Machine-learning estimates, not calculations

Formula  Functional  Remark  Work of separation per unit area [J m⁻²]
CuAl₂(110) covered by YGa₂(11-20)  ML-predicted r2SCAN+rVV10  -  2.3
CrB(111) covered by WN(10-10)  ML-predicted r2SCAN+rVV10  -  2.37
Pm-3m ErMg(100) on R-3m Bi(0001)  ML-predicted r2SCAN+rVV10  -  1.9
LaOCl(001) covered by Fe(110)  ML-predicted r2SCAN+rVV10  this method failed a lab check: work of separation  0.56
ZnP₂(001) covered by LiTa₃O₈(110)  ML-predicted r2SCAN+rVV10  -  0.59
rhombohedral InSe(0001) covered by W₂C(101)  ML-predicted r2SCAN+rVV10  this method failed a lab check: work of separation  1.95
Fd-3m PrMg2(111) on Pm-3m TbHg(111)  ML-predicted r2SCAN+rVV10  -  2.22
NiS(02-21) covered by Ti₂N(111)  ML-predicted r2SCAN+rVV10  -  4.07